Surrogate-model predictions

When the P63/mmc Zr(10-10)/R-3c Ni3C(01-12) interface is calculated with ML-predicted r²SCAN+rVV10, the work of separation is 4.57 J/m². We ran ML-predicted r²SCAN+rVV10 on the P63/mmc Ru(10-11)/Immm CsS(010) interface (remark: this method failed a lab check: work of separation) and found that its work of separation is 1.57 J/m². When the P21/m MoTe2(001)/I41/amd TbVO4(110) interface is calculated with ML-predicted r²SCAN+rVV10 (remark: this method failed a lab check: work of separation), the work of separation is 0.29 J/m². When the R-3m PdCoO2(0001)/I222 Ag2BaSnSe4(001) interface is calculated with ML-predicted r²SCAN+rVV10 (remark: this method failed a lab check: work of separation), the work of separation is 2.36 J/m².